A fitted model's guesses for materials that may not exist (not first-principles results).

At the ML-r²SCAN+rVV10, against HSE06's band edges level, interstitial Na (Na(i)) in AgGaMg2Te4 (I-42m, tetragonal) shows a distance of the deepest charge transition level from the closer band edge of 0.324 eV.
At the ML-r²SCAN, against HSE06's band edges level, a Tc-for-Ta substitution (TcTa) in α-BiO4Ta shows a distance of the deepest charge transition level from the closer band edge of 2.13 eV.